Surrogate-model predictions

surrogate r2SCAN+rVV10 predicts that P42/mnm CoGa3(100) on Fm-3m TaN(100) has a work of separation of 2.17 J/m².
surrogate r2SCAN+rVV10 predicts that the TaN(10-11) [P-6m2]/cubic PbS(100) interface (remark: this method failed a lab check: work of separation) has a work of separation of 2.81 J/m².
surrogate r2SCAN+rVV10 gives C2/m CuAl(001) on Fm-3m Al(100) a work of separation of 3.12 J/m².
surrogate r2SCAN+rVV10 gives the orthorhombic ZrPtGe(001)/bcc V(110) interface a work of separation of 4.54 J/m².